Surrogate-model predictions

When Fm-3m AgBr(100) on I-42d MgSiAs2(001) is calculated with surrogate r2SCAN+rVV10, the work of separation W_sep is 0.8 J/m².
We ran surrogate r2SCAN+rVV10 on rhombohedral KYS₂(0001) covered by hexagonal InN(0001)A and found that its work of separation W_sep is 0.3 J/m².
We ran surrogate r2SCAN+rVV10 on P-62m Pt2Ge(11-21) on Fm-3m Ni(100) and found that its work of separation W_sep is 3.7 J/m².
When cubic ZnSe(100) covered by orthorhombic LaAsTe(001) is calculated with surrogate r2SCAN+rVV10, the work of separation W_sep is 0.8 J/m².
We ran surrogate r2SCAN+rVV10 on δ-NbN(100) covered by hcp Er(101̄1) and found that its work of separation W_sep is 3 J/m².
When hexagonal Ti₂GaC(0001) covered by α-Pt₂Si(112) is calculated with surrogate r2SCAN+rVV10, the work of separation W_sep is 4.8 J/m².
When tetragonal BaWO₄(001) covered by perovskite Ti₃AlC(100) is calculated with surrogate r2SCAN+rVV10 (remark: this method failed a lab check: work of separation), the work of separation W_sep is 1.4 J/m².
We ran surrogate r2SCAN+rVV10 on hexagonal InN(0001)A covered by cubic Fe(111) (remark: this method failed a lab check: work of separation) and found that its work of separation W_sep is 2.5 J/m².
When β-Ta₂N(101̄0) covered by rhombohedral HgIn(011̄2) is calculated with surrogate r2SCAN+rVV10, the work of separation W_sep is 2.2 J/m².
We ran surrogate r2SCAN+rVV10 on orthorhombic InS(010) covered by orthorhombic TiGe₂(010) (remark: this method failed a lab check: work of separation) and found that its work of separation W_sep is 1.4 J/m².
We ran surrogate r2SCAN+rVV10 on hexagonal LiO(101̄2) covered by TiO₂(110) [P4₂/mnm] and found that its work of separation W_sep is 0.7 J/m².
When tetragonal Sn(101) covered by TiSi₂(001) [Cmcm] is calculated with surrogate r2SCAN+rVV10, the work of separation W_sep is 1.5 J/m².